These calculated values have been blurred a little, so none is exact

We ran approximate HSE06 on Au at a substitutional site neighboring In at a substitutional site in diamond cubic silicon and found that its binding energy of the complex for (Au_Si-In_Si) (q = 0) formed from Au_Si (q = +1) + In_Si (q = -1) (energy released on pairing) is 1.18 eV.